Task: estimate the ML-G0W0 with spin-orbit coupling result for Ti3Be6Ge5O19 (Cc).
Answer: predicted band gap 3.9 eV

Q: What does ML-hybrid DFT (HSE06) give for GdO3Tm (#185) (remark: 4f levels left out)?
A: The predicted band gap is 4.8 eV.

Task: estimate the ML-hybrid DFT (HSE06) result for Rb2MnNp2S6 (C2/m).
Answer: predicted band gap 2.2 eV

Q: What does ML-hybrid DFT (HSE06) give for AsCu2SbY4 (#148)?
A: The predicted band gap is 0.0 eV.

Task: estimate the ML-hybrid DFT (HSE06) result for MgGaF4·8H2O (#2).
Answer: predicted band gap 6.7 eV

Task: estimate the ML-hybrid DFT (HSE06) result for Ga2S3 (I432).
Answer: predicted band gap 2.8 eV

Task: estimate the ML-HSEsol result for IrNd3O7 (#6) (remark: 4f levels left out).
Answer: predicted band gap 1.5 eV

Q: What does ML-hybrid DFT (HSE06) give for Sr2GeO3 (P63cm)?
A: The predicted band gap is 3.4 eV.

Task: estimate the ML-hybrid DFT (HSE06) result for Ba4CoO8Te (#115).
Answer: predicted band gap 3.2 eV

Task: estimate the ML-hybrid DFT (HSE06) result for AlLiO2 (#88).
Answer: predicted band gap 6.3 eV

Q: What does ML-hybrid DFT (HSE06) give for As19Cs8Ga27 (#146)?
A: The predicted band gap is 0.8 eV.

Q: What does ML-hybrid DFT (HSE06) give for Al15PtS8Se16 (#40)?
A: The predicted band gap is 1.5 eV.

Task: estimate the ML-hybrid DFT (HSE06) result for Y3O3TeCl (P4/nmm).
Answer: predicted band gap 1.9 eV

Task: estimate the ML-GW (G0W0@r2SCAN) result for C7GeMg16 (#225).
Answer: predicted band gap 1.0 eV

Task: estimate the ML-HSEsol result for Ag2C2O5 (#1).
Answer: predicted band gap 3.5 eV

Task: estimate the ML-hybrid DFT (HSE06) result for Al3ZnSn2AsO10 (I-4m2).
Answer: predicted band gap 2.8 eV

Q: What does ML-hybrid DFT (HSE06) give for Ag3Li3P2 (#166)?
A: The predicted band gap is 0.4 eV.

Q: What does ML-HSE06 with spin-orbit coupling give for Bi2Ca12Sm3U (#2) (remark: 4f levels left out)?
A: The predicted band gap is 0.0 eV.

Q: What does ML-hybrid DFT (HSE06) give for Ag2AuBaTe4 (#107)?
A: The predicted band gap is 0.0 eV.

Q: What does ML-hybrid DFT (HSE06) give for Cs2CaSnBr6 (P4)?
A: The predicted band gap is 3.2 eV.

Q: What does ML-hybrid DFT (HSE06) give for In2O8PbPdSc2 (#15)?
A: The predicted band gap is 2.2 eV.

Q: What does ML-hybrid DFT (HSE06) give for Cl20Ge2H2OsRb5 (#2)?
A: The predicted band gap is 2.1 eV.

Q: What does ML-hybrid DFT (HSE06) give for Al2GaCu6Te6S3 (P-4)?
A: The predicted band gap is 0.0 eV.

Q: What does ML-hybrid DFT (HSE06) give for Ba8Sb6Sr (#148)?
A: The predicted band gap is 1.0 eV.

Q: What does ML-hybrid DFT (HSE06) give for Cu2MgTe2 (P-3m1)?
A: The predicted band gap is 1.3 eV.

Q: What does ML-hybrid DFT (HSE06) give for InPt6Zn (#113)?
A: The predicted band gap is 0.0 eV.

Q: What does ML-hybrid DFT (HSE06) give for CsO6Te2 (#166)?
A: The predicted band gap is 0.3 eV.

Q: What does ML-hybrid DFT (HSE06) give for PbSe3Sn (#62)?
A: The predicted band gap is 0.9 eV.

Q: What does ML-hybrid DFT (HSE06) give for Co3RhSb4S4 (R3)?
A: The predicted band gap is 1.2 eV.

Task: estimate the ML-G0W0 with spin-orbit coupling result for Al2BaO4 (#40).
Answer: predicted band gap 7.0 eV

Q: What does ML-hybrid DFT (HSE06) give for F33Ho4K3Li6Re3 (#163) (remark: 4f levels left out)?
A: The predicted band gap is 3.6 eV.

Q: What does ML-hybrid DFT (HSE06) give for AlS (#160)?
A: The predicted band gap is 2.2 eV.